Output of a DFT surrogate (not first-principles results).

We ran ML-r2SCAN on PtIn2Te5 [Pmma] and found that its predicted band gap is 0.00 eV.
We ran ML-r2SCAN+rVV10 on δ-NbN(100) on rhombohedral RbLaO$_2$(10$\bar{1}$1), fit 2 (remark: this method failed a lab check) and found that its work of separation is 0.65 J/m².
When sodium potassium chloride (Na$_2$K$_3$Cl$_8$) [C2/m] is calculated with ML-HSE06, the predicted band gap is 0.81 eV.
We ran ML-r2SCAN on amorphous Si57Ti38Bi5 oxide (remark: a learned potential made the glass) and found that its static dielectric constant is 8.3.